Crystal & Space group & Functional & Remark & Result \\
\hline
LiBaNpF8 & P1 & ML-r2SCAN+rVV10 & - & electron band mass 40 m0 \\
ML MoTe$_2$/a-AlYO$_3$ interface & - & ML-r2SCAN with hybrid band edges & a learned potential made the glass; this method failed a lab check & conduction band offset (CBO, AlYO$_3$ relative to MoTe$_2$) 2.39 eV \\